Machine-learning estimates for known or invented materials (not first-principles results).

amorphous Sn59Zn18La13Ga10 oxide by ML-r²SCAN+rVV10 (remark: a learned potential made the glass) -> Young's modulus 114 GPa
amorphous La71Y29 oxide by ML-r²SCAN+rVV10 (remark: a learned potential made the glass) -> Young's modulus 82 GPa
amorphous Si-doped Al₂O₃ (5 cation % Si) by ML-r²SCAN+rVV10 (remark: a learned potential made the glass) -> Young's modulus 159 GPa
amorphous Hf58W30Nb12 oxide by ML-r²SCAN+rVV10 (remark: a learned potential made the glass) -> Young's modulus 82 GPa
amorphous hafnium-cobalt-boron-phosphorus (38 at.% Hf, 27 at.% Co, 26 at.% B and 9 at.% P) by ML-r2SCAN (remark: a learned potential made the glass; the modulus is about 15% above a fully relaxed glass's) -> Young's modulus 173 GPa
amorphous Si62P33La5 oxide by ML-r²SCAN+rVV10 (remark: a learned potential made the glass) -> Young's modulus 59 GPa
amorphous Ti-In-O (cation ratio Ti:In = 56:44) by ML-r²SCAN+rVV10 (remark: a learned potential made the glass) -> Young's modulus 115 GPa
amorphous Co71B18Cr4Te7 by ML-r2SCAN (remark: a learned potential made the glass; the modulus is about 15% above a fully relaxed glass's) -> Young's modulus 142 GPa
amorphous Te31Zr27Fe26Ba16 oxide by ML-r²SCAN+rVV10 (remark: a learned potential made the glass) -> Young's modulus 61 GPa
amorphous (Ge₀.₄₈Zr₀.₄₂Si₀.₁)O₂ by ML-r²SCAN+rVV10 (remark: a learned potential made the glass) -> Young's modulus 85 GPa
amorphous Fe77Bi12Zr11 by ML-r2SCAN (remark: a learned potential made the glass; the modulus is about 15% above a fully relaxed glass's) -> Young's modulus 99 GPa
amorphous Co59Ti27B14 by ML-r2SCAN (remark: a learned potential made the glass; the modulus is about 15% above a fully relaxed glass's) -> Young's modulus 161 GPa
amorphous tungsten-aluminum-boron (76 at.% W, 11 at.% Al and 13 at.% B) by ML-r2SCAN (remark: a learned potential made the glass; the modulus is about 15% above a fully relaxed glass's) -> Young's modulus 233 GPa
amorphous nickel-boron-phosphorus (57 at.% Ni, 26 at.% B and 17 at.% P) by ML-r2SCAN (remark: a learned potential made the glass; the modulus is about 15% above a fully relaxed glass's) -> Young's modulus 148 GPa
amorphous Hf-Zr-La-O (cation ratio Hf:Zr:La = 48:43:9) by ML-r²SCAN+rVV10 (remark: a learned potential made the glass) -> Young's modulus 136 GPa
amorphous Al₂₆Si₁₄O₄₆.₂N₁₃.₈ by ML-r²SCAN+rVV10 (remark: a learned potential made the glass) -> Young's modulus 153 GPa